A fitted model's guesses for materials that may not exist.

When monoclinic C3H2Cl3Ta3 in P21/c is calculated with ML-HSE06 hybrid DFT, the predicted least direct gap is 1.53 eV.
When tetragonal ScAlTeO6 in P42nm is calculated with ML-HSE06 hybrid DFT, the predicted least direct gap is 4.29 eV.
When triclinic C13H11Cl2N in P-1 is calculated with ML-HSE06 hybrid DFT, the predicted least direct gap is 4.03 eV.
We ran ML-HSE06 hybrid DFT on Ga(TeO4)F in C2 and found that its predicted least direct gap is 3.79 eV.
We ran ML-r2SCAN+U on orthorhombic CsCuCa5SnO8 in Immm and found that its predicted least direct gap is 2.11 eV.
We ran ML-HSE06 hybrid DFT on monoclinic Nb2Te2(TeH)3 in Cm and found that its predicted least direct gap is 1.14 eV.
We ran ML-r2SCAN+rVV10 on orthorhombic C4H6NaN3O5 in Pnma and found that its predicted least direct gap is 4.35 eV.
When tetragonal Cu8FeAl15O32 in I4/mmm is calculated with ML-r2SCAN+U, the predicted least direct gap is 1.32 eV.
We ran ML-r2SCAN meta-GGA on Na4Sn3Se8 in R-3m and found that its predicted least direct gap is 0.73 eV.
We ran ML-GGA-PBEsol on tetragonal Li2MgSiS4 in I-42m and found that its predicted least direct gap is 3.13 eV.
When C15H12P2O4S in P-1 is calculated with ML-r2SCAN+rVV10, the predicted least direct gap is 3.39 eV.
When rhombohedral Ba4Mg3Zn9O16 in R3m is calculated with ML-r2SCAN meta-GGA, the predicted least direct gap is 2.31 eV.